{"formula": "MnCu₂Al/c-BN (001)", "xc": "ML-r2SCAN meta-GGA", "interfacial energy [J m-2]": 4.17}
{"formula": "HfRu/aluminum antimonide (110)", "xc": "ML-r2SCAN meta-GGA", "interfacial energy [J m-2]": 0.91}
{"formula": "zirconium monoarsenide/beryllium telluride (110)", "xc": "ML-r2SCAN meta-GGA", "interfacial energy [J m-2]": 0.60}
{"formula": "rhodium germanide/boron phosphide (001)", "xc": "ML-r2SCAN meta-GGA", "interfacial energy [J m-2]": 1.08}
{"formula": "TiRe on diamond(111)", "xc": "ML-r2SCAN meta-GGA", "interfacial energy [J m-2]": 2.82}
{"formula": "Ir₂Si/zinc oxide (101̄0)", "xc": "ML-r2SCAN meta-GGA", "interfacial energy [J m-2]": 0.91}
{"formula": "ZrMo₂/silicon (111)", "xc": "ML-r2SCAN meta-GGA", "interfacial energy [J m-2]": -0.26}
{"formula": "barium monogermanide/gallium antimonide (001)", "xc": "ML-r2SCAN meta-GGA", "interfacial energy [J m-2]": -0.54}
{"formula": "Pt₃Zn/silicon (001), with In segregation", "xc": "ML-r2SCAN meta-GGA", "interfacial energy [J m-2]": -1.18}
{"formula": "YRh2 on H-terminated diamond(111)", "xc": "ML-r2SCAN meta-GGA", "interfacial energy [J m-2]": 0.53}
{"formula": "titanium trialuminide/boron arsenide (001)", "xc": "ML-r2SCAN meta-GGA", "interfacial energy [J m-2]": 1.20}
{"formula": "ScAu/gallium arsenide (001)", "xc": "ML-r2SCAN meta-GGA", "interfacial energy [J m-2]": -0.02}
{"formula": "Rh₃Se₈/4H-SiC (0001)", "xc": "ML-r2SCAN meta-GGA", "interfacial energy [J m-2]": 1.46}
{"formula": "strontium monogermanide/AlGaN₂ (101̄0)", "xc": "ML-r2SCAN meta-GGA", "interfacial energy [J m-2]": 1.19}
{"formula": "ScNi₂/AlGaAs₂ (110)", "xc": "ML-r2SCAN meta-GGA", "interfacial energy [J m-2]": 0.30}
{"formula": "Hf2Ga on β-Ga2O3(100)", "xc": "ML-r2SCAN meta-GGA", "interfacial energy [J m-2]": -2.70}
{"formula": "scandium trialuminide/gallium arsenide (110)", "xc": "ML-r2SCAN meta-GGA", "interfacial energy [J m-2]": 0.54}
{"formula": "Ru₂Si/germanium (001)", "xc": "ML-r2SCAN meta-GGA", "interfacial energy [J m-2]": 0.80}
{"formula": "nickel monophosphide/cadmium sulfide (101̄0)", "xc": "ML-r2SCAN meta-GGA", "interfacial energy [J m-2]": 1.23}
{"formula": "nickel monoaluminide/InGaP₂ (001)", "xc": "ML-r2SCAN meta-GGA", "interfacial energy [J m-2]": 1.06}
{"formula": "PdGe on BeTe(001)", "xc": "ML-r2SCAN meta-GGA", "interfacial energy [J m-2]": 0.96}
{"formula": "gadolinium disilicide/gallium antimonide (110)", "xc": "ML-r2SCAN meta-GGA", "interfacial energy [J m-2]": -0.13}
{"formula": "Au₃Cu/cadmium sulfide (0001̄)", "xc": "ML-r2SCAN meta-GGA", "interfacial energy [J m-2]": 0.64}
{"formula": "Er3Si5 on BP(110)", "xc": "ML-r2SCAN meta-GGA", "interfacial energy [J m-2]": 0.76}